Estimates only: a machine-learned model predicted what each named method would give, and no value below is a calculation or measurement. Some random noise has been added.

With ML-estimated r²SCAN, the energy of segregation (dopant at the optimal interface site minus dopant in the semiconductor) for one Mg atom in place of a host Si atom placed at the LaGe-on-Si(111) interface (remark: an idealized interface) is -2.68 eV.
For a system consisting of the Nb_i defect at the boundary between Si(100) and a film of CaGe (remark: an idealized interface), the ML-estimated r²SCAN bulk-to-interface transfer energy (dopant energy at the best interface site minus that in the semiconductor) is -0.9 eV.
If you need the complex binding energy (neutral defects, energy cost of separating the pair) for the complex formed by Cl at an interstitial site and C at an interstitial site (Clᵢ–Cᵢ) in rutile TiO₂, ML-estimated HSE06 gives about 0.3 eV.
ML-estimated HSE06 association energy for neutral pair from neutral constituents (positive means attraction) for the Ba_Ti–Al_i pair in rutile TiO2: 4.5 eV.
For reference, the ML-estimated r2SCAN+rVV10 relaxed adhesion energy (work per area to split the interface, minimized over which surface keeps the impurity) for the interface between TiN(001) and polar orthorhombic hafnia-structured HfO2(100) containing F at 0.35 monolayer coverage (remark: this method failed a lab check: a work of adhesion's change between two substrates) is 1.30 J m-2.
Within the ML-estimated HSE06 approximation, the E_bind (isolated defects minus complex) for neutral defects for the complex formed by O substituting for Ge and Y substituting for Si in zinc blende SiGe (an ordered alloy) takes the value 3.61 eV.
